Estimated by a model fitted to DFT

| crystal | theory | remark | work of separation [J/m²] |
|---|---|---|---|
| Pnnm InS (010) grown on F-43m AlP (111)A | ML-r2SCAN+rVV10 | - | 1.51 |
| interface between K (110) and rock salt-structured NaF (001) | ML-r2SCAN+rVV10 | this method failed a lab check: a work of adhesion's change between two substrates | 0.21 |
| P63/mmc Re (10-10) grown on Fm-3m Al (100) | ML-r2SCAN+rVV10 | - | 4.36 |
| F-43m NbFeSb (110) grown on P3121 BaZnO2 (01-12) | ML-r2SCAN+rVV10 | - | 2.03 |
| Fm-3m Rb2Te (110) grown on Cmc21 Rb2S3 (100) | ML-r2SCAN+rVV10 | - | 0.33 |
| Cmcm VB(010) on I41md NbAs(103) | ML-r2SCAN+rVV10 | - | 3.7 |
| I4/mcm Fe2B (101) grown on I4/mcm Hf2Ge (211) | ML-r2SCAN+rVV10 | - | 3.67 |
| P63/mmc AlTi4N3 (0001) grown on Pm-3m YMg (111) | ML-r2SCAN+rVV10 | - | 2.51 |
| Fm-3m Pd (100) grown on I-4 ZnIn2Se4 (100) | ML-r2SCAN+rVV10 | this method failed a lab check: work of separation | 2.02 |
| Pm-3m CsPbBr3 (100) grown on I-42m Cu2CdSiTe4 (001) | ML-r2SCAN+rVV10 | - | 0.36 |
| I-42d AgAlTe2 (101) grown on F-43m BeTe (110) | ML-r2SCAN+rVV10 | - | 0.22 |
| I4/mcm Fe2B(001) on Fm-3m LaTe(100) | ML-r2SCAN+rVV10 | - | 1.99 |
| R-3m CaCN2 (11-20) grown on Pm-3m Ca3PN (110) | ML-r2SCAN+rVV10 | - | 0.88 |
| Im-3m Li (111) grown on Fddd TiSi2 (001) | ML-r2SCAN+rVV10 | - | 1.75 |
| R-3c Ni3C (10-14) grown on I4/mmm In (110) | ML-r2SCAN+rVV10 | - | 3.16 |
| F-43m CuCl (110) grown on Cmm2 V2MoO8 (010) | ML-r2SCAN+rVV10 | - | 0.82 |
| Pm-3m PdCu3 (100) grown on Fm-3m ZrB12 (111) | ML-r2SCAN+rVV10 | - | 4.14 |
| Pm-3m ZrRu (111) grown on I-42d MgSiAs2 (100) | ML-r2SCAN+rVV10 | this method failed a lab check: work of separation | 3.55 |
| P41212 Ti5Si4(100) on P63/mmc Dy(10-11) | ML-r2SCAN+rVV10 | - | 2.92 |
| Pm-3m SrTl (100) grown on Pnma CaZrO3 (010) | ML-r2SCAN+rVV10 | this method failed a lab check: work of separation | 1.59 |
| I4/mmm Bi2O2Se(101) on Cmce KO(110) | ML-r2SCAN+rVV10 | - | 0.72 |
| Fm-3m Au(110) on Pnma Co2Si(001) | ML-r2SCAN+rVV10 | - | 2.83 |
| Fm-3m LaMg3(110) on I4/mmm In(101) | ML-r2SCAN+rVV10 | - | 1.68 |
| P4/mbm Ta3B2 (100) grown on P-4m2 InGaSb2 (112) [zincblende (110)] | ML-r2SCAN+rVV10 | this method failed a lab check: work of separation | 2.04 |